# ML estimates for known or invented materials (not simulated directly)

| Crystal | Method | Remark | Work of separation per unit area [J/m^2] |
|---|---|---|---|
| CuPN2(110) on Si(100) | ML-r2SCAN+rVV10 | this method failed a lab check | 2.27 |
| C2/m As2Te3(100) on R-3m Bi2GeTe4(0001) | ML-r2SCAN+rVV10 | this method failed a lab check | 0.28 |
| I4/mmm Y2BiO2(001) on Fm-3m CoSi2(110), fit 2 | ML-r2SCAN+rVV10 | this method failed a lab check | 2.93 |
| YbPd(110) on Au(111) | ML-r2SCAN+rVV10 | this method failed a lab check | 2.53 |
| Pm-3m CuAu3(110) on R-3m MgAl2Se4(0001) | ML-r2SCAN+rVV10 | this method failed a lab check | 0.60 |
| BaTe3(100) on Cr2AlC(0001) | ML-r2SCAN+rVV10 | this method failed a lab check | 2.74 |
| Cmcm YGe(001) on P-3m1 HfSe2(0001) | ML-r2SCAN+rVV10 | this method failed a lab check | 0.84 |
| YPt3(100) on Pb2OClF(010) | ML-r2SCAN+rVV10 | this method failed a lab check | 0.99 |